| formula | functional | remark | ΔE_c (second layer relative to the first layer) [eV] |
|---|---|---|---|
| GaP/In₀.₆₈₇₅Ga₀.₃₁₂₅As heterojunction, (001) orientation, at the in-plane lattice constant of GaP | ML-HSE06 + SOC | this method failed a lab check | -0.73 |